These calculated values have been blurred a little, so none is exact

{"formula": "fcc Au", "sg": "Fm-3m", "case": "vacancy-mediated vanadium diffusion on the gold sublattice", "xc": "approximate DFT (r2SCAN)", "E_m (3D) [eV]": 0.95}
{"formula": "wurtzite GaN", "sg": "P63mc", "case": "aluminum interstitial migration, q=+3", "xc": "approximate DFT (r2SCAN)", "2D migration barrier in the (0 0 1) plane [eV]": 1.25}
{"formula": "β-Si3N4", "sg": "P63/m", "case": "boron interstitial migration, q=+1", "xc": "approximate DFT (r2SCAN)", "E_m along [0 0 1] [eV]": 1.34}
{"formula": "monoclinic HfO2", "sg": "P21/c", "case": "v_O-mediated N_O diffusion, q=-1", "xc": "approximate DFT (r2SCAN)", "E_m along [0 1 0] [eV]": 3.28}
{"formula": "rutile SnO2", "sg": "P42/mnm", "case": "silicon interstitial migration, q=+4", "xc": "approximate DFT (r2SCAN)", "remark": "In r2SCAN a form with the displaced host atom further from the guest, or the host further rearranged, lies up to 0.2 eV below the lowest compact form", "E_m along [0 0 1] [eV]": 0.69}
{"formula": "zinc-blende BN", "sg": "F-43m", "case": "bromine interstitial migration, q=-1", "xc": "approximate hybrid DFT (HSE06)", "E_m (3D) [eV]": 4.23}
{"formula": "TiN", "sg": "Fm-3m", "case": "Sn migration by the vacancy mechanism, rock-salt, on Ti's site, paired with a vacancy of Ti", "xc": "approximate DFT (r2SCAN)", "E_m (3D) [eV]": 3.93}
{"formula": "TaC", "sg": "Fm-3m", "case": "vanadium migration by the vacancy mechanism, rock-salt, on Ta's site, paired with a vacancy of Ta", "xc": "approximate DFT (r2SCAN)", "remark": "The lowest form has the vacancy as far from the guest as the definition allows, so they may repel, and be kept together only by the definition", "E_m (3D) [eV]": 4.69}
{"formula": "tetragonal SrTiO3", "sg": "I4/mcm", "case": "chlorine interstitial migration, q=-1", "xc": "approximate hybrid DFT (HSE06)", "E_m (3D) [eV]": 1.37}
{"formula": "zinc-blende InP", "sg": "F-43m", "case": "v_In-mediated Sc_In diffusion, q=-3", "xc": "approximate hybrid DFT (HSE06)", "E_m (3D) [eV]": 1.67}
{"formula": "orthorhombic Si2N2O", "sg": "Cmc21", "case": "ruthenium interstitial migration, q=+1, unpaired electrons: 3", "xc": "approximate DFT (r2SCAN)", "E_m along [0 0 1] [eV]": 1.38}
{"formula": "zinc-blende GaAs", "sg": "F-43m", "case": "v_Ga-mediated Si_Ga diffusion, q=-2", "xc": "approximate DFT (r2SCAN)", "E_m (3D) [eV]": 2.57}
{"formula": "corundum Al2O3", "sg": "R-3c", "case": "hafnium interstitial migration, q=+4", "xc": "approximate DFT (r2SCAN)", "remark": "1 of the search's elastic bands or relaxations gave no result, which could hide a lower path", "E_m (3D) [eV]": 4.49}
{"formula": "Rh", "sg": "Fm-3m", "case": "Cu migration by the vacancy mechanism, fcc, on Rh's site, paired with a vacancy of Rh", "xc": "approximate DFT (r2SCAN)", "E_m (3D) [eV]": 1.75}
{"formula": "bixbyite In2O3", "sg": "Ia-3", "case": "v_In-mediated Zn_In diffusion, q=-4", "xc": "approximate hybrid DFT (HSE06)", "remark": "The guest and the vacancy have formal charges of one sign, so they may repel, and be kept together only by the definition", "E_m (3D) [eV]": 1.56}
{"formula": "bixbyite Y2O3", "sg": "Ia-3", "case": "v_O-mediated N_O diffusion, q=-1", "xc": "approximate hybrid DFT (HSE06)", "remark": "At the highest saddle the closed shell isn't the lowest electronic state", "E_m (3D) [eV]": 3.36}
{"formula": "zinc-blende GaP", "sg": "F-43m", "case": "v_P-mediated Se_P diffusion, q=+2", "xc": "approximate DFT (r2SCAN)", "remark": "The guest and the vacancy have formal charges of one sign, so they may repel, and be kept together only by the definition; The lowest form's or the saddle's largest moves, in the smaller cell and then in HSE06, add up to over 0.8 Å, so HSE06's value is less sure", "E_m (3D) [eV]": 2.74}
{"formula": "monoclinic ZrO2", "sg": "P21/c", "case": "lithium interstitial migration, q=+1", "xc": "approximate DFT (r2SCAN)", "2D migration barrier in the (1 0 0) plane [eV]": 0.45}
{"formula": "ordered zinc-blende In0.5Ga0.5As", "sg": "P-4m2", "case": "chlorine interstitial migration, q=+1", "xc": "approximate hybrid DFT (HSE06)", "2D migration barrier in the (0 0 1) plane [eV]": 0.79}
{"formula": "WS2", "sg": "P63/mmc", "case": "He migration by the interstitial mechanism, bulk 2H, charge 0", "xc": "approximate DFT (r2SCAN)", "2D migration barrier in the (0 0 1) plane [eV]": 0.68}
{"formula": "garnet Y3Al5O12", "sg": "Ia-3d", "case": "ruthenium interstitial migration, q=+4, unpaired electrons: 2", "xc": "approximate hybrid DFT (HSE06)", "remark": "In r2SCAN a form with the displaced host atom further from the guest, or the host further rearranged, lies up to 0.2 eV below the lowest compact form", "E_m (3D) [eV]": 1.82}
{"formula": "zinc-blende BAs", "sg": "F-43m", "case": "tin interstitial migration, q=+2", "xc": "approximate hybrid DFT (HSE06)", "remark": "r2SCAN's barrier changed by +1.13 eV from the smaller supercell to the larger, so it may not be converged in the cell's size; In r2SCAN the search met a form with two or more host atoms on other elements' sites, 2.9 eV under the path's top", "E_m (3D) [eV]": 3.47}